Machine-learning estimates, not calculations

With ML-estimated HSE06, we obtain for a nearest-neighbor Hf_Al–W_Al pair in alpha-Al2O3 an E_bind (isolated defects minus complex) for (Hf_Al–W_Al) (q = +4) from Hf_Al (q = +1) + W_Al (q = +3) of -1.25 eV.
With ML-predicted HSE06, we obtain for a nearest-neighbor Nb_Hf–Ti_Hf pair in monoclinic HfO2 an E_bind (isolated defects minus complex) for (Nb_Hf–Ti_Hf) (q = -1) from Nb_Hf (q = 0) + Ti_Hf (q = -1) of 0.09 eV.